## RhCo2Sc5 (I4/mcm, tetragonal)
ML-r²SCAN results
cohesive energy including spin-orbit coupling: 4.70 eV/atom

## Al4CuIrLa2 (Amm2, orthorhombic)
ML-r²SCAN results
cohesive energy including spin-orbit coupling: 4.71 eV/atom